Neural-network predictions for possibly hypothetical materials:

At the ML-r²SCAN level, Ni3MnGe2 (P63/mmc, hexagonal) shows a plasma frequency of 4.19 eV.
According to ML-r²SCAN, Pt7Cu8Be3Sr (Cmcm, orthorhombic) has a plasma frequency of 4.04 eV.
According to ML-r²SCAN, Zn2Ni15Ca2 (R-3m, rhombohedral) has a plasma frequency of 3.38 eV.
According to ML-r²SCAN, Ca7Mg3Si2Sn7Ge7 (I4mm) has a plasma frequency of 3.71 eV.
According to ML-r2SCAN+rVV10, from the Fermi surface, BiHfBa2Sb2O7 (P-42m, tetragonal) has a directionally averaged Drude plasma energy of 3.52 eV.
At the ML-r²SCAN level, Mo8CuZnNb5Y5 (P4/mmm, tetragonal) shows a plasma frequency of 3.83 eV.
At the ML-r²SCAN level, Pt2Pd9AgNi10Mg12 (P4/mmm, tetragonal) shows a plasma frequency of 4.36 eV.
At the ML-r²SCAN level, AuPdInVSc (Cmmm, orthorhombic) shows a plasma frequency of 2.83 eV.